Estimates, from a fitted model

Columns: ML-estimated Young's modulus [GPa]; ML-estimated shear modulus [gigapascals]; ML-estimated θ_D [K]; ML-estimated enthalpy of formation [eV per atom]
K2SrSi2O6: 80 32.6 420 -3.01
sodium yttrium iron oxide (Na11Y12Fe3O28): 120 48.7 450 -2.93
aluminum titanium gallium carbide (AlTi3GaC): 240 99 570 -0.70
intermetallic TaCoRh: 280 100 350 -0.38
dysprosium erbium carbide (Dy0.25Er0.75C0.98): 170 72 370 -0.57
Fe0.959Si1.86Ni0.14: 240 94 640 -0.33
titanium chromium carbide (Ti0.94Cr0.06C0.961): 460 191 900 -0.93
RbF5: 14 5.2 160 -1.10
praseodymium zirconium sulfide (Pr2Zr2S7): 100 38.2 310 -2.11
intermetallic CoCuPt: 190 69 310 -0.09
intermetallic Bi2Ni2TiZn: 110 41.7 260 -0.29
Cu2Ga0.13Ge0.87Se3: 56 22.0 240 -0.32
niobium chromium carbide (Nb0.8Cr0.2C): 450 187 740 -0.57
barium yttrium vanadium selenide (Ba2YVSe6) (Fm-3m, No. 225): 52 20.1 200 -1.69
intermetallic Ta0.33Fe0.209Ni0.011Al0.45: 270 106 430 -0.37
Zr3GeC2: 280 116 560 -1.02
hafnium tantalum boride (Hf0.6Ta0.4B0.94): 420 176 500 -0.88
hafnium niobium boride (Hf0.14Nb0.86B2) (P6/mmm, No. 191): 535 221 810 -0.78
Sr4La2Al2Pd9O19: 150 60 390 -2.05
Ti2Co6Sn3Ge5: 190 71 370 -0.33
Te20Pb3: 39 15.0 140 -0.09
intermetallic AlSnPd2: 90 33.3 230 -0.72
Ge0.33N0.58Ti0.75Zr0.25: 300 118 570 -1.45
tantalum iron nitride (TaFe2N3): 300 117 490 -0.63